Surrogate-model predictions

surrogate r²SCAN+rVV10 predicts that Ni(001) on TaN-ended TaN(10−11) (tungsten carbide structure) (remark: this method has passed no lab check, and failed one on pairs that react) has a work of separation of 4.07 J/m².
surrogate r²SCAN+rVV10 predicts that P63/mcm Ta5N6(0001) on P-3m1 Ni2In3(10-10) has a work of separation of 2.98 J/m².
surrogate r²SCAN+rVV10 gives Fm-3m Ca(100) on P63/mmc Hf(0001) a work of separation of 1.86 J/m².
surrogate r²SCAN+rVV10 predicts that a film of LuPd(110) [Pm3̄m] on Zr(101̄0) [P6₃/mmc] has a work of separation of 2.79 J/m².
surrogate r²SCAN+rVV10 predicts that a film of Ta₂B(101) [I4/mcm] on MgAu(110) [Pm3̄m] has a work of separation of 2.76 J/m².
surrogate r²SCAN+rVV10 predicts that a film of Al(111) [Fm3̄m] on Zr₂N₂S(0001) [P6₃/mmc] (remark: this method failed a lab check: work of separation) has a work of separation of 1.33 J/m².
surrogate r²SCAN+rVV10 predicts that Pt(111) deposited on C49-type TiSi₂(111) (remark: this method has passed no lab check, and failed one on pairs that react) has a work of separation of 4.24 J/m².
surrogate r²SCAN+rVV10 gives a film of NbC(100) [Fm3̄m] on RbLuSe₂(112̄0) [R3̄m] (remark: this method failed a lab check: work of separation) a work of separation of 0.62 J/m².
surrogate r²SCAN+rVV10 predicts that a film of NiGe(001) [Pnma] on Sb₂Te₃(0001) [R3̄m] (remark: this method failed a lab check: work of separation) has a work of separation of 0.64 J/m².
surrogate r²SCAN+rVV10 gives a film of HfW₂(110) [Fd3̄m] on LiGa(110) [Fd3̄m] a work of separation of 3.17 J/m².
surrogate r²SCAN+rVV10 predicts that a film of Ho₂O₂Se(0001) [P3̄m1] on ThO₂(111) [Fm3̄m] has a work of separation of 2.39 J/m².
surrogate r²SCAN+rVV10 predicts that Ga(010) on ZnWO4(010) (wolframite structure) (remark: this method failed a lab check: a work of adhesion's change between two substrates) has a work of separation of 0.54 J/m².
surrogate r²SCAN+rVV10 gives a film of YSi₂(001) [I4₁/amd] on Pt₃Si(111̄) [C2/m] a work of separation of 3.65 J/m².
surrogate r²SCAN+rVV10 predicts that a film of Pt₃Ge(211) [I4/mcm] on FePt(100) [P4/mmm] has a work of separation of 4.05 J/m².
surrogate r²SCAN+rVV10 predicts that Pm-3m CsPbBr3(100) on F-43m GaAs(100) has a work of separation of 0.64 J/m².
surrogate r²SCAN+rVV10 gives Zn(0001) deposited on SrO(110) (remark: this method failed a lab check: a work of adhesion's change between two substrates) a work of separation of 1.23 J/m².
surrogate r²SCAN+rVV10 gives CuPd(110) deposited on Sc-terminated ScB₂(0001) (remark: this method has passed no lab check, and failed one on pairs that react) a work of separation of 4.11 J/m².
surrogate r²SCAN+rVV10 gives a film of CuAu₃(110) [Pm3̄m] on CdCl₂(0001) [R3̄m] (remark: this method failed a lab check: work of separation) a work of separation of 0.39 J/m².
surrogate r²SCAN+rVV10 gives I4/mmm WSi2(110) on Fm-3m LaH2(111) a work of separation of 2.43 J/m².
surrogate r²SCAN+rVV10 gives a film of NbTe₄(110) [P4/mcc] on HoRh(110) [Pm3̄m] a work of separation of 1.82 J/m².
surrogate r²SCAN+rVV10 gives a film of WC(101̄1) [P6̄m2] on TiIr₃(100) [Pm3̄m] a work of separation of 5.48 J/m².
surrogate r²SCAN+rVV10 predicts that a film of HoHg(100) [Pm3̄m] on ZrSi₂(021) [Cmcm] has a work of separation of 2.88 J/m².
surrogate r²SCAN+rVV10 predicts that a film of RbLuO₂(0001) [R3̄m] on AgAlSe₂(110) [I4̄2d] has a work of separation of 0.27 J/m².
surrogate r²SCAN+rVV10 predicts that a film of ErMg(110) [Pm3̄m] on AlSb(110) [F4̄3m] (remark: this method failed a lab check: work of separation) has a work of separation of 1.81 J/m².
surrogate r²SCAN+rVV10 predicts that a film of Ni(111) [Fm3̄m] on NbIr(110) [P4/mmm] has a work of separation of 4.95 J/m².
surrogate r²SCAN+rVV10 gives a film of TlInS₂(101̄2) [P6₃/mmc] on YSF(101̄0) [P6₃/mmc] a work of separation of 0.8 J/m².
surrogate r²SCAN+rVV10 predicts that a film of Sb₂Se₃(100) [Pnma] on K₂O(111) [Fm3̄m] has a work of separation of 0.27 J/m².
surrogate r²SCAN+rVV10 predicts that a film of Mn₂Au(110) [I4/mmm] on KLaO₂(0001) [R3̄m] (remark: this method failed a lab check: work of separation) has a work of separation of 0.3 J/m².
surrogate r²SCAN+rVV10 gives a film of BaO(100) [Fm3̄m] on NaMgAs(001) [P4/nmm] a work of separation of 0.54 J/m².
surrogate r²SCAN+rVV10 predicts that a film of Nb₅Si₃(100) [I4/mcm] on HfN(100) [Fm3̄m] has a work of separation of 2.74 J/m².
surrogate r²SCAN+rVV10 gives a film of RuAs₂(101) [Pnnm] on Zn₂SnO₄(001) [Imma] [spinel (100)] a work of separation of 1.56 J/m².
surrogate r²SCAN+rVV10 predicts that P63/mcm Ti5Si3(0001) on R-3m As(0001) has a work of separation of 2.33 J/m².